Estimates, from a fitted model

# ML-estimated direct gap [eV]
Ba2LiHfSb3 (barium lithium hafnium antimonide) is 0.46
KCuBr3 (potassium copper bromide) is 1.59
Bi2S3SeTl2 (C2/c, #15) is 0.73
GeS0.05Se0.95 is 1.21
Ge0.4Sn0.6S is 1.38
Au2Br3Cl6Na3 is 2.66
Sr0.76Zn0.24O (strontium zinc oxide) is 4.56
TaN0.6P0.4O is 1.57
ZnAl0.46Ga1.54O4 (zinc aluminum gallium oxide) is 5.41
CaCsSbTe4 is 1.11
CsSi0.76Ge0.24 is 1.62
Eu3Ag2Sn2Te8 (europium silver tin telluride) is 1.23
BLa2N3 is 2.69